Approximate values: calculated results with some random noise added.

Checked the approximate DFT (r2SCAN) segregation energy (from the interior of GaAs) for Sc in place of Ga or In at the interface of In0.5Ga0.5P on GaAs(001) (0.78×10¹⁴ per cm²) and got -0.3 eV.
The approximate hybrid DFT (HSE06) result for the metastable transition level below conduction band (0/-1) of the (Cd$_{\mathrm{In}}$ + Cd$_{\mathrm{In}}$) complex in zincblende indium phosphide (F$\bar{4}$3m, #216) (remark: the host may rearrange around Cd_In–Cd_In(0)) is 1.29 eV.
Within the approximate DFT (r2SCAN) approximation, the metastable transition level above valence band (+1/0) for As on N's site next to interstitial F in wurtzite GaN (P63mc) (remark: the host may rearrange around As_N–F_i(+1); As_N–F_i can rearrange into a lower defect) takes the value 1.0 eV.
In the approximate r2SCAN+rVV10 with HSE06 band edges description of PtSe$_2$/SnSb$_2$Te$_4$ bilayer (remark: this method failed a lab check: barrier for holes), the hole barrier from the lower sheet into the upper is about 0.68 eV.
